Surrogate-model predictions

hexagonal close-packed Lu(10-10) with a WC-type ZrTe(10-10) overlayer | surrogate r2SCAN+rVV10 | separation work 1.9 J m⁻²
SiO2(001) (P4_12_12) with a tetragonal VNi3(001) overlayer | surrogate r2SCAN+rVV10 (remark: this method failed a lab check: work of separation) | separation work 3.4 J m⁻²
Pnma Ni3B(010) on P63/mmc V2AlC(0001) | surrogate r2SCAN+rVV10 | separation work 5.7 J m⁻²
rutile-type IrO2(100) with a bcc Cs(110) overlayer | surrogate r2SCAN+rVV10 | separation work 1.9 J m⁻²
cubic TaC(100) with a tetragonal ZrH2(112) overlayer | surrogate r2SCAN+rVV10 | separation work 2.2 J m⁻²
I4/mcm W5Si3(100) on Pn-3m Ag2O(100) | surrogate r2SCAN+rVV10 (remark: this method failed a lab check: work of separation) | separation work 3.5 J m⁻²
trigonal TiSe2(0001) with a cubic MgPd(100) overlayer | surrogate r2SCAN+rVV10 | separation work 1.7 J m⁻²
cubic InSb(100) with a L12 ScRh3(111) overlayer | surrogate r2SCAN+rVV10 (remark: this method failed a lab check: work of separation) | separation work 2.3 J m⁻²
Cr(110) coating on VN(001) (rock salt type) | surrogate r2SCAN+rVV10 (remark: this method has passed no lab check, and failed one on pairs that react) | ideal work of separation (W_sep) 3.2 J m⁻²
RuAl(110) coating on MoB2(01−12) (rhombohedral MoB2 type) | surrogate r2SCAN+rVV10 (remark: this method has passed no lab check, and failed one on pairs that react) | ideal work of separation (W_sep) 3.9 J m⁻²
I41md NbP(001) on F-43m GaSb(110) | surrogate r2SCAN+rVV10 (remark: this method failed a lab check: work of separation) | separation work 2.5 J m⁻²
F-43m BN(110) on P2/c ScNbO4(110) | surrogate r2SCAN+rVV10 | separation work 1.9 J m⁻²
monoclinic Ga4GeO8(001) with a tetragonal TaRu(101) overlayer | surrogate r2SCAN+rVV10 (remark: this method failed a lab check: work of separation) | separation work 2.9 J m⁻²
rhombohedral PdCoO2(01-12) with a body-centered cubic Li(110) overlayer | surrogate r2SCAN+rVV10 | separation work 2.6 J m⁻²
rhombohedral NiBr2(0001) with an orthorhombic SrV2O6(001) overlayer | surrogate r2SCAN+rVV10 | separation work 0.2 J m⁻²
cubic GaAs(100) with a half-Heusler LiAlSi(110) overlayer | surrogate r2SCAN+rVV10 | separation work 1.2 J m⁻²
hexagonal Nd(0001) with a cubic SrPd2(111) overlayer | surrogate r2SCAN+rVV10 | separation work 1.9 J m⁻²
cubic ScN(100) with a tetragonal Nb5Se4(110) overlayer | surrogate r2SCAN+rVV10 (remark: this method failed a lab check: work of separation) | separation work 1 J m⁻²
tetragonal MgF2(110) with a NaCl-type GdSb(100) overlayer | surrogate r2SCAN+rVV10 (remark: this method failed a lab check: work of separation) | separation work 0.9 J m⁻²
La(001) coating on Nb2C(0001) (anti-CdI2 type) | surrogate r2SCAN+rVV10 (remark: this method has passed no lab check, and failed one on pairs that react) | ideal work of separation (W_sep) 2.9 J m⁻²
Fd-3m YRh2(100) on I4/mcm Zr2Si(101) | surrogate r2SCAN+rVV10 | separation work 4.2 J m⁻²
trigonal GeO2(01-11) with a cubic LaN(100) overlayer | surrogate r2SCAN+rVV10 | separation work 2.1 J m⁻²
P63/mmc Er(10-11) on Fm-3m TbAs(100) | surrogate r2SCAN+rVV10 | separation work 2.4 J m⁻²
Pm-3m PbTiO3(110) on F-43m NbRuSb(110) | surrogate r2SCAN+rVV10 | separation work 2 J m⁻²
Os(0001) on Al-ended Nb2AlC(0001) (211 MAX structure) | surrogate r2SCAN+rVV10 (remark: this method has passed no lab check, and failed one on pairs that react) | ideal work of separation (W_sep) 4.7 J m⁻²
rhombohedral Bi2GeTe4(0001) with a hexagonal WN(10-12) overlayer | surrogate r2SCAN+rVV10 (remark: this method failed a lab check: work of separation) | separation work 1.7 J m⁻²
monoclinic In6S7(001) with a hexagonal close-packed Os(10-10) overlayer | surrogate r2SCAN+rVV10 (remark: this method failed a lab check: work of separation) | separation work 2.1 J m⁻²
rhombohedral YOF(0001) with an orthorhombic Cu2CdGeS4(010) overlayer | surrogate r2SCAN+rVV10 | separation work 0.4 J m⁻²
orthorhombic ScAlN2(010) [wurtzite (10-10)] with a Nowotny–Juza LiZnN(110) overlayer | surrogate r2SCAN+rVV10 | separation work 2.3 J m⁻²
trigonal Ti2O(0001) with a hexagonal TiB2(0001) overlayer | surrogate r2SCAN+rVV10 | separation work 8.9 J m⁻²
tetragonal BaTiO3(100) with a monoclinic BiSe2(100) overlayer | surrogate r2SCAN+rVV10 | separation work 0.6 J m⁻²
P63/mmc PtSn(10-10) on F-43m CuBr(100) | surrogate r2SCAN+rVV10 (remark: this method failed a lab check: work of separation) | separation work 0.9 J m⁻²